Rough figures, taken from calculations and perturbed at random

approximate HSE06 run on monoclinic hafnia, C_O-S_O (remark: a level of C_O–S_O may be missing) finished: E_bind (isolated defects minus complex) for EF at the CBM = 0.39 eV